Crystal & Method & Electron Schottky barrier [eV] \\
\hline
Pb(111) on Sr-ended SrSnO3(010) (orthorhombic perovskite structure) & ML-r2SCAN+rVV10 with HSE06 band edges & 0.58 \\
lead(001) on a magnesium titanate (0001) (ilmenite type) substrate & ML-r2SCAN+rVV10 with HSE06 band edges & 1.99 \\
molybdenum(110) on a tin dioxide (101) (rutile type) substrate & ML-r2SCAN+rVV10 with HSE06 band edges & -0.31 \\
niobium(110) on a tin monoxide (001) (litharge type) substrate & ML-r2SCAN+rVV10 with HSE06 band edges & -0.16 \\
palladium(111) on a boron arsenide (110) (zinc blende type) substrate & ML-r2SCAN+rVV10 with HSE06 band edges & 1.55 \\
Nb(110) on MgWO4(010) (wolframite structure) & ML-r2SCAN+rVV10 with HSE06 band edges & 0.51 \\
rhenium(0001) on a strontium oxide (001) (rock salt type) substrate & ML-r2SCAN+rVV10 with HSE06 band edges & 2.03 \\
rhodium(111) on a zirconia(001) (tetragonal zirconia structure) substrate & ML-r2SCAN+rVV10 with HSE06 band edges & 1.78 \\